Neural-network predictions (not simulated directly).

With ML-r²SCAN, we obtain for Ta3PdLa [I4mm] an intrinsic resistivity at 300 K of 43.5 micro-ohm cm.
With ML-HSE06+SOC, we obtain for the GaAs0.5Sb0.5/In0.1875Al0.8125Sb interface, (001) orientation, at the in-plane lattice constant of GaSb (remark: this method failed a lab check) a conduction band discontinuity ΔEc (positive if higher in In0.1875Al0.8125Sb) of 0.90 eV.
With ML-r²SCAN, we obtain for CuPrS2 [P21/c] (remark: without LO-TO splitting) a highest phonon wavenumber at q = 0 (without LO–TO splitting) of 317 1/cm.
With ML-r²SCAN, we obtain for Zn4Ni4Ca3 [I-4] an intrinsic resistivity at 300 K of 26.5 micro-ohm cm.